Machine-learning estimates, not calculations

SiC, C-site As with an adjacent C vacancy, q = +2, 4H by ML-predicted r2SCAN -> energy barrier for diffusion (excluding formation) 5.61 eV